# Properties predicted by machine learning for known or invented materials (not calculations)

ML-r2SCAN+rVV10 with HSE06 band edges predicts that an yttrium atom occupying a strontium lattice site in SrSc2Se4 (space group Fddd) (in the growth that favours it most) (remark: further charges may be stable) has a defect formation energy at mid-gap of -0.2 eV.
ML-r2SCAN with HSE06 band edges predicts that a magnesium atom occupying a bismuth lattice site in Ba2LaBiO6 (space group C2/m) (in the growth that favours it most) (remark: further charges may be stable) has a defect formation energy at mid-gap of 1.9 eV.
ML-r2SCAN+rVV10 with HSE06 band edges gives O vacancy in Cd4TeOS2 (space group I-42m) (in the growth that favours it most) (remark: further charges may be stable) a defect formation energy at mid-gap of 0.1 eV.
ML-r2SCAN+rVV10 with HSE06 band edges gives the indium vacancy in indium sulfide (In2S3) (space group Cc) (in the growth that favours it most) (remark: further charges may be stable) a defect formation energy at mid-gap of 1.8 eV.
an ML model of the study of a defect (r2SCAN, against HSE06's band edges) gives a silicon atom occupying a gallium lattice site in Cu2ZnGa2S5 (space group Cm) (remark: further charges may be stable) an energy of formation of the defect with the Fermi energy at the gap centre, in the growth limit that favours it of 0.8 eV.
ML-r2SCAN with HSE06 band edges gives Na on Ag's site in RbAg3S2 (space group C2/m) (in the growth that favours it most) (remark: further charges may be stable) a defect formation energy at mid-gap of 0.2 eV.
ML-r2SCAN with HSE06 band edges gives interstitial H in MgSnO3 (space group R3c) (in the growth that favours it most) (remark: further charges may be stable) a defect formation energy at mid-gap of -0.1 eV.
ML-r2SCAN with HSE06 band edges gives a barium-on-bismuth antisite defect in BaBi2O4 (space group Pnma) (in the growth that favours it most) (remark: further charges may be stable) a defect formation energy at mid-gap of 0.8 eV.
ML-r2SCAN with HSE06 band edges gives Se on P's site in InGa3P4 (space group P-43m) (in the growth that favours it most) (remark: further charges may be stable) a defect formation energy at mid-gap of 0.4 eV.
ML-r2SCAN with HSE06 band edges gives interstitial Zn in Rb2Zn3F8 (space group C2/m) (in the growth that favours it most) (remark: further charges may be stable) a defect formation energy at mid-gap of 0.1 eV.
ML-r2SCAN with HSE06 band edges gives a nickel atom occupying an aluminum lattice site in CuZn2AlSe4 (space group I-42m) (in the growth that favours it most) (remark: further charges may be stable) a defect formation energy at mid-gap of 0.4 eV.
ML-r2SCAN with HSE06 band edges predicts that interstitial selenium in CsTm2Cu3Se5 (space group P1) (in the growth that favours it most) (remark: further charges may be stable) has a defect formation energy at mid-gap of 1.6 eV.